Properties predicted by machine learning (not calculations).

formula, theory, remark, band offset VBM(first layer) − VBM(second layer) [eV]
β-Al0.75In0.5Ga0.75O3/β-AlGaO3 on β-Ga2O3(−201), an ML model of a dielectric-dependent hybrid + spin-orbit coupling, this method failed a lab check, 0.49
PbHf0.5Ge0.5O3/AgTaO3 on PrScO3(001), an ML model of a dielectric-dependent hybrid + spin-orbit coupling, this method failed a lab check, 0.17
Ba0.5Pb0.5HfO3/La0.5Bi0.5Al0.25Lu0.75O3 on K0.5Ag0.5Ta0.25Nb0.75O3(001), an ML model of a dielectric-dependent hybrid + spin-orbit coupling, this method failed a lab check, -0.48
Sr0.5Pb0.5SnO3/CaSnO3 on LaScO3(001), an ML model of a dielectric-dependent hybrid + spin-orbit coupling, this method failed a lab check, 1.18
K0.5Ag0.5NbO3/CaZrO3 on Ba0.5Pb0.5Sn0.5Ti0.5O3(001), an ML model of a dielectric-dependent hybrid + spin-orbit coupling, this method failed a lab check, 0.77
β-In₀.₂₅Ga₁.₇₅O₃–β-Al₁.₂₅Ga₀.₇₅O₃ heterointerface on a (001) β-Al₁.₂₅In₀.₅Ga₀.₂₅O₃ substrate, an ML model of a dielectric-dependent hybrid + spin-orbit coupling, this method failed a lab check, 0.17
β-Al0.5In0.5GaO3/β-AlGaO3 on β-Al1.25Ga0.75O3(−201), an ML model of a dielectric-dependent hybrid + spin-orbit coupling, this method failed a lab check, 0.69
KTa₀.₂₅Nb₀.₇₅O₃–KNbO₃ heterointerface on a (001) KNbO₃ substrate, an ML model of a dielectric-dependent hybrid + spin-orbit coupling, this method failed a lab check, -0.04
SrZr₀.₅Ti₀.₅O₃–PbSn₀.₅Ti₀.₅O₃ heterointerface on a (001) YInO₃ substrate, an ML model of a dielectric-dependent hybrid + spin-orbit coupling, this method failed a lab check, -0.99
PbSnO₃–SrZr₀.₇₅Sn₀.₂₅O₃ heterointerface on a (001) GdScO₃ substrate, an ML model of a dielectric-dependent hybrid + spin-orbit coupling, this method failed a lab check, 1.08
SrSnO3/K0.5Ag0.5NbO3 on Ca0.5Pb0.5Zr0.5Ge0.5O3(001), an ML model of a dielectric-dependent hybrid + spin-orbit coupling, this method failed a lab check, -1.09
β-Al₀.₂₅Ga₁.₇₅O₃–β-Al₂O₃ heterointerface on a (001) β-Al₀.₅Ga₁.₅O₃ substrate, an ML model of a dielectric-dependent hybrid + spin-orbit coupling, this method failed a lab check, 0.31
β-Al₁.₅In₀.₅O₃–β-AlGaO₃ heterointerface on a (−201) β-Al₀.₇₅Ga₁.₂₅O₃ substrate, an ML model of a dielectric-dependent hybrid + spin-orbit coupling, this method failed a lab check, 0.23
BaTi₀.₅Ge₀.₅O₃–SrSnO₃ heterointerface on a (001) SrTiO₃ substrate, an ML model of a dielectric-dependent hybrid + spin-orbit coupling, this method failed a lab check, 0.83
SrZr0.75Sn0.25O3/Ba0.5Sr0.5ZrO3 on BaZrO3(001), an ML model of a dielectric-dependent hybrid + spin-orbit coupling, this method failed a lab check, -0.09
NaSbO₃–CaTiO₃ heterointerface on a (001) La₀.₅Bi₀.₅Ga₀.₇₅Sc₀.₂₅O₃ substrate, an ML model of a dielectric-dependent hybrid + spin-orbit coupling, this method failed a lab check, -0.89
Sr₀.₅Pb₀.₅ZrO₃–BiLuO₃ heterointerface on a (001) LaScO₃ substrate, an ML model of a dielectric-dependent hybrid + spin-orbit coupling, this method failed a lab check, -0.15
CaZrO₃–KNbO₃ heterointerface on a (001) Sr₀.₅Pb₀.₅TiO₃ substrate, an ML model of a dielectric-dependent hybrid + spin-orbit coupling, this method failed a lab check, -0.34
β-Al₀.₂₅In₀.₂₅Ga₁.₅O₃–β-Al₁.₂₅In₀.₅Ga₀.₂₅O₃ heterointerface on a (001) β-Al₀.₅Ga₁.₅O₃ substrate, an ML model of a dielectric-dependent hybrid + spin-orbit coupling, this method failed a lab check, 0.10
Ba₀.₅Pb₀.₅Hf₀.₂₅Ti₀.₇₅O₃–PbZrO₃ heterointerface on a (001) CaZrO₃ substrate, an ML model of a dielectric-dependent hybrid + spin-orbit coupling, this method failed a lab check, -0.23
PbTiO₃–SrZrO₃ heterointerface on a (001) BaSnO₃ substrate, an ML model of a dielectric-dependent hybrid + spin-orbit coupling, this method failed a lab check, 1.47
β-In₀.₂₅Ga₁.₇₅O₃–β-In₂O₃ heterointerface on a (−201) β-Ga₂O₃ substrate, an ML model of a dielectric-dependent hybrid + spin-orbit coupling, this method failed a lab check, -0.54
LaGa₀.₇₅Sc₀.₂₅O₃–Ba₀.₅Pb₀.₅SnO₃ heterointerface on a (001) KTaO₃ substrate, an ML model of a dielectric-dependent hybrid + spin-orbit coupling, this method failed a lab check, -0.12
β-Al₀.₂₅In₀.₂₅Ga₁.₅O₃–β-In₀.₂₅Ga₁.₇₅O₃ heterointerface on a (010) β-Al₀.₂₅Ga₁.₇₅O₃ substrate, an ML model of a dielectric-dependent hybrid + spin-orbit coupling, this method failed a lab check, 0.05